a film of Ag3Sn(100) (Pmmn) on CdGeAs2(110) (I-42d) was studied in ML-r2SCAN+rVV10 (remark: this method failed a lab check), where its work of separation equals 1.00 J/m^2.

Within ML-r2SCAN+rVV10, a film of KAgO(101) (I4/mmm) on SrZrO3(001) (Pnma) (remark: this method failed a lab check) is found to have a work of separation of 0.81 J/m^2.

a film of Cu(111) (Fm-3m) on BiVO4(010) (C2/c) was studied in ML-r2SCAN+rVV10 (remark: this method failed a lab check), where its work of separation equals 0.99 J/m^2.

Within ML-r2SCAN+rVV10, a film of Li(110) (Im-3m) on MoTe2(0001) (P63/mmc), fit 2 (remark: this method failed a lab check) is found to have a work of separation of 0.74 J/m^2.

Cmcm CrB(010) on C2/c LuNbO4(110), fit 3 was studied in ML-r2SCAN+rVV10 (remark: this method failed a lab check), where its work of separation equals 1.65 J/m^2.

Within ML-r2SCAN+rVV10, a film of Ba3P2O8(0001) (R-3m) on Mo3Ge(111) (Pm-3n) (remark: this method failed a lab check) is found to have a work of separation of 1.29 J/m^2.

a film of CuS2(100) (Pa-3) on Ge2ON2(110) (Cmc21) was studied in ML-r2SCAN+rVV10 (remark: this method failed a lab check), where its work of separation equals 0.89 J/m^2.

a film of YSi2(10-10) (P6/mmm) on TaNi3(001) (Pmmn) was studied in ML-r2SCAN+rVV10 (remark: this method failed a lab check), where its work of separation equals 3.95 J/m^2.

Im-3m Li(110) on Fm-3m ScS(100) was studied in ML-r2SCAN+rVV10 (remark: this method failed a lab check), where its work of separation equals 0.92 J/m^2.

Cmcm Y3Ge4(001) on P63/m LaBr3(10-10) was studied in ML-r2SCAN+rVV10 (remark: this method failed a lab check), where its work of separation equals 0.52 J/m^2.

a film of ThNi2(10-10) (P6/mmm) on YVO4(100) (I41/amd) was studied in ML-r2SCAN+rVV10 (remark: this method failed a lab check), where its work of separation equals 1.77 J/m^2.

a film of WB(001) (I41/amd) on CoGe(110) (C2/m) was studied in ML-r2SCAN+rVV10 (remark: this method failed a lab check), where its work of separation equals 3.71 J/m^2.

a film of CaMoO4(001) (I41/a) on SrO(100) (Fm-3m) was studied in ML-r2SCAN+rVV10 (remark: this method failed a lab check), where its work of separation equals 0.64 J/m^2.

a film of TaB2(10-12) (P6/mmm) on Mn2Au(103) (I4/mmm) was studied in ML-r2SCAN+rVV10 (remark: this method failed a lab check), where its work of separation equals 3.37 J/m^2.

Within ML-r2SCAN+rVV10, a film of NiGe(101) (Pnma) on Al2O3(01-12) (R-3c) (remark: this method failed a lab check) is found to have a work of separation of 1.14 J/m^2.

Within ML-r2SCAN+rVV10, a film of RuO2(100) (P42/mnm) on CuBSe2(110) (I-42d) (remark: this method failed a lab check) is found to have a work of separation of 1.13 J/m^2.